Estimated by a model fitted to DFT

According to surrogate HSE06, Li on Hf's site next to Ta on Hf's site in HfO2 in Pca21 has a pair binding energy (Fermi level in the middle of the gap, positive if bound) of 0.8 eV. At the ML-HSE06 level, Lu on Ge's site next to interstitial Mn in diamond-cubic Ge in Fd-3m shows a pair binding energy (neutral defects, positive if bound) of 1.4 eV. According to ML-predicted r2SCAN, gold-vacancy-assisted migration of gold-site chromium in Au in Fm-3m, #225 (fcc) has a migration barrier of 0.71 eV. At the estimated HSE06 level, the complex formed by interstitial copper and a zinc dopant on a magnesium site in rock-salt MgO shows a pair binding energy (neutral defects, positive if bound) of 0.83 eV. At the surrogate HSE06 level, the complex formed by a sulfur dopant on an oxygen site and a gallium dopant on a germanium site in argutite (GeO2) shows a pair binding energy (Fermi level at the valence band maximum, positive if bound) of 2.49 eV. At the ML-estimated HSE06 level, the complex formed by interstitial manganese and interstitial lithium in c-Si (remark: shallow levels aren't counted) shows a (0/+) level relative to the valence band maximum of 0.95 eV. At the ML-estimated HSE06 level, the complex formed by an aluminum vacancy and a sodium dopant on an aluminum site in 2H-AlN shows a pair binding energy (Fermi level in the middle of the gap, positive if bound) of -0.69 eV. At the surrogate HSE06 level, the complex formed by a sulfur dopant on an oxygen site and a germanium dopant on a lanthanum site in hexagonal La2O3 in P-3m1, #164 shows a pair binding energy ((Ge_La-S_O)^3- formed from Ge_La^3- + S_O^0, positive if bound) of 1.19 eV. At the surrogate HSE06 level, the complex formed by a tellurium dopant on an oxygen site and a barium dopant on an aluminum site in theta-Al2O3 (remark: shallow levels aren't counted) shows a (0/+) level relative to the valence band maximum of 2.49 eV. According to ML-HSE06, the complex formed by interstitial chromium and interstitial beryllium in cubic Sc2O3 has a pair binding energy ((Be_i-Cr_i)^2- formed from Be_i^0 + Cr_i^2-, positive if bound) of 0.91 eV. At the surrogate HSE06 level, Ga on Si's site next to Sb on Si's site in α-quartz SiO2 in P3221 shows a pair binding energy ((Ga_Si-Sb_Si)^+ formed from Ga_Si^0 + Sb_Si^+, positive if bound) of 0.36 eV. At the ML-predicted HSE06 level, the complex formed by a scandium dopant on a boron site and an arsenic dopant on a boron site in cubic BN shows a pair binding energy ((As_B-Sc_B)^2- formed from As_B^2- + Sc_B^0, positive if bound) of 0.89 eV. According to ML-estimated HSE06, the complex formed by interstitial potassium and an oxygen vacancy in ordered Hf0.5Zr0.5O2 in Pc, #7 (long-range-ordered alloy) has a pair binding energy (Fermi level in the middle of the gap, positive if bound) of 0.14 eV. According to ML-predicted HSE06, the complex formed by interstitial hydrogen and an yttrium dopant on a zinc site in zinc-blende ZnSe in F-43m, #216 has a pair binding energy ((Y_Zn-H_i)^2+ formed from Y_Zn^+ + H_i^+, positive if bound) of -0.22 eV. At the ML-HSE06 level, the complex formed by interstitial sodium and interstitial cobalt in cubic ZnTe shows a pair binding energy ((Co_i-Na_i)^0 formed from Co_i^- + Na_i^+, positive if bound) of 0.47 eV. According to ML-estimated HSE06, the complex formed by an oxygen interstitial and a zirconium dopant on an indium site in InGaZnO4 in P2/m, #10 (long-range-ordered alloy) has a pair binding energy ((Zr_In-O_i)^- formed from Zr_In^+ + O_i^2-, positive if bound) of 1.18 eV. According to ML-HSE06, the complex formed by phosphorus on the indium site and a manganese dopant on an indium site in zinc-blende InP in F-43m, #216 has a pair binding energy (neutral defects, positive if bound) of 1.15 eV. At the ML-predicted HSE06 level, the complex formed by interstitial vanadium and a germanium dopant on a tin site in tetragonal SnO (remark: shallow levels aren't counted) shows a (+/2+) level relative to the valence band maximum of 0.54 eV. According to ML-HSE06, ruthenium hopping between interstitial positions in BeO in P63mc, #186 (wurtzite, 3+ charge state) has a migration barrier of 2.24 eV. At the ML-HSE06 level, the complex formed by an oxygen dopant on an arsenic site and an iodine dopant on an arsenic site in zinc-blende AlAs in F-43m, #216 shows a pair binding energy (neutral defects, positive if bound) of 1.56 eV. According to ML-estimated HSE06, the complex formed by a zirconium dopant on a hafnium site and hafnium on the silicon site in zircon-type HfSiO4 has a pair binding energy (neutral defects, positive if bound) of 0.08 eV. At the ML-HSE06 level, the complex formed by a strontium dopant on a gallium site and a magnesium dopant on a gallium site in zinc-blende GaAs in F-43m, #216 (remark: shallow levels aren't counted) shows a (-/0) level relative to the valence band maximum of 0.28 eV. According to ML-estimated r2SCAN, palladium hopping between interstitial positions in SnO2 in P42/mnm, #136 (rutile, 1+ charge state) has a migration barrier of 0.4 eV. According to ML-predicted HSE06, Ca on Si's site next to interstitial Na in β-Si3N4 in P63/m has a pair binding energy (neutral defects, positive if bound) of 5.24 eV. According to ML-estimated r2SCAN, zirconium-vacancy-assisted migration of zirconium-site boron in ZrN in Fm-3m, #225 (rock-salt) has a migration barrier of 3.09 eV. According to estimated r2SCAN, molybdenum hopping between interstitial positions in TiO2 in P42/mnm, #136 (rutile, 4+ charge state) has a migration barrier of 1.53 eV. At the ML-estimated HSE06 level, B on Ga's site next to Mo on Ga's site in β-Ga2O3 in C2/m (remark: shallow levels aren't counted) shows a (0/+) level relative to the valence band maximum of 3.19 eV. At the estimated HSE06 level, the complex formed by interstitial manganese and a chlorine dopant on an oxygen site in cuprite (Cu2O) shows a pair binding energy ((Cl_O-Mn_i)^0 formed from Cl_O^- + Mn_i^+, positive if bound) of 0.85 eV. According to ML-estimated HSE06, a vacancy of Si next to interstitial Na in zinc-blende SiGe in F-43m (an ordered alloy) has a pair binding energy ((V_Si-Na_i)^- formed from V_Si^2- + Na_i^+, positive if bound) of 1.23 eV. At the ML-estimated HSE06 level, the complex formed by a sulfur dopant on a carbon site and a sulfur dopant on a carbon site in zinc-blende SiC shows a pair binding energy (Fermi level at the conduction band minimum, positive if bound) of -0.88 eV. According to ML-HSE06, interstitial N next to interstitial vanadium (V, which isn't a vacancy) in cubic Y2O3 in Ia-3 (remark: shallow levels aren't counted) has a (4+/5+) level relative to the valence band maximum of 0.76 eV. According to ML-predicted HSE06, scandium hopping between interstitial positions in MoS2 in P63/mmc, #194 (bulk 2H, 1+ charge state) has a migration barrier of 1.41 eV.